Al7 Fe3 Ga12 Sn3 (Cmmm) | ML-r2SCAN | visible transmittance T_vis at a film thickness of 10 nm: 9.7 %
AlRe3O12 (aluminum perrhenate) (R3m) | ML-r2SCAN | longitudinal e_max: 0.16 C/m2
Pd4PtSi (Pmc21) | ML-r2SCAN | cell volume per atom: 14.7 Å^3/atom
Sb2 Ti6 Zn1 (P-62m) | ML-r2SCAN | ħω of the lowest plasmon: 17.4 eV
HfTi3Mo2 (P4/mmm) | ML-r2SCAN | smallest principal value of unscreened ħω_p: 3.68 eV
Au2 I6 K1 Rb1 (Fdd2) | ML-r2SCAN | magnetization M: 0.000 μB/atom
Ag2 Hg1 S4 Si1 (P2) | ML-r2SCAN | highest longitudinal-optic mode frequency at the Brillouin zone centre: 541 cm⁻¹
Cs2KFe(CN)6 (dicesium potassium hexacyanoferrate(III)) (P21/c) | ML-r2SCAN | vibrational free energy at 298 K: 40 meV/atom
Ir3Rh2 (I4/mmm) | ML-r2SCAN | reflectance at 650 nm: 78.8 %
Mo2P (dimolybdenum phosphide) (P4/nmm) | ML-r2SCAN | volume-normalised absorption cross-section of a small spherical particle in water over 700–1350 nm: 3.63 μm²/μm³
C5 La4 Lu6 P1 Se3 (Cmcm) | ML-r2SCAN | rms Fermi velocity ⟨v_F²⟩^(1/2): 4.15 ×10⁵ m/s
Al1 Ge2 Mg2 P5 (C2221), point defect Cd_i, under the most favorable growth conditions for the defect | ML-r2SCAN+rVV10 with HSE06 band edges (remark: further charges may be stable) | formation energy at the VBM for charge state +1: 1.76 eV
C6 Co10 La3 Si3 Y3 (P4/mmm) | ML-r2SCAN | smallest principal value of unscreened ħω_p: 1.66 eV
Ta12Al2Cu3Si5 (C2) | ML-r2SCAN | elastic stiffness constant C66: 121.5 GPa
Au8 Ga3 Sr3 (C2/m) | ML-r2SCAN | interband contribution to ε_2 at 0.75 eV: 59
Ca1 Ga6 Pd1 (Pm) | ML-r2SCAN | worst-axis resistivity scaling figure of merit ρ_0 × λ: 27.6 ×10⁻¹⁶ Ω m²